BaF2 [Fm-3m] | ML-r2SCAN meta-GGA | static dielectric constant: 7.1